Neither calculated nor measured, every value below is a machine-learned model's estimate of what the named method would find. Some random noise has been added.

The short answer is that the surrogate HSE06 neutral-state binding energy for the nearest-neighbour pair of Pt at an interstitial site and a single Ag atom replacing Ge in SiGe, ordered as zinc blende (the real alloy is random) is 1.75 eV.
According to surrogate r2SCAN, the relaxed work of adhesion for the Rh(111)/MnP-type PtSi(011) junction incorporating Ti at a coverage of 3/4 ML (remark: not checked against measurements) equals about 3.78 J/m2.
Note on the nearest-neighbour pair of the H-on-O substitution and a single Pd atom replacing Zr in monoclinic ZrO2 (remark: all defects neutral): pair binding energy with surrogate HSE06 is 1.2 eV.
Surrogate r2SCAN+rVV10 predicts the interfacial work of separation for an overlayer of Ga(010) on polar orthorhombic hafnia-type ZrO2(110) with 1.8e14 N atoms per square centimetre at the buried interface (remark: this method failed a lab check: a work of adhesion's change between two substrates) to be about 1.26 J/m2.
The full dissociation energy (cost of separating the cluster into a vacancy and individual dopants, all neutral) obtained with surrogate HSE06 for the vacancy-dopant cluster Te2SbV in silicon is 7.5 eV.
We report the surrogate r2SCAN energy of segregation (dopant at the optimal interface site minus dopant in the semiconductor) for the In_Si substitutional defect at the boundary between Si(110) and a film of Mo (remark: an idealized interface) as -1.10 eV.
Within the surrogate r2SCAN approximation, the interface segregation energy (lowest-energy interface site minus semiconductor bulk site) for an interface between ScAl3 (Cu3Au type) and Si(110) containing interstitial Cl (remark: an idealized interface) takes the value -3.4 eV.
The table lists the surrogate HSE06 pair binding strength (energy by which the neutral pair lies below its separate neutral constituents) for the first-neighbour pair formed by substitutional Se on the Ge site and Au on the Ge sublattice in SiGe, ordered as zinc blende (the real alloy is random) as 1.26 eV.
For reference, the surrogate HSE06 binding energy (separated minus paired, all defects neutral) for a pair of adjacent defects in SiGe comprising a single N interstitial and substitutional Zn on the Si site is 1.29 eV.
We consider interstitial Zn bound to a dopant-vacancy complex of composition Zn2V in germanium (remark: all defects neutral), for which the surrogate HSE06 interstitial trapping energy is about 3.1 eV.
With the surrogate r2SCAN functional, the segregation energy (energy change on moving the dopant from inside the semiconductor to its most stable interface site) for Mn at an interstitial site at the NiSb (NiAs type)/Si(001) interface (remark: an idealized interface) works out to -2.4 eV.
The neutral-pair binding energy (positive when the pair is more stable than its separate neutral parts) that surrogate HSE06 assigns to the 1NN complex of substitutional P on the Si site with a single Cd atom replacing Ge in SiGe (F-43m) is about 1.8 eV.
The best-site segregation energy obtained with surrogate r2SCAN for substitutional Ga on the Si site placed at the ScPd2Ga (relaxed from COD 1523491)-on-Si(001) interface (remark: an idealized interface) is -1.0 eV.
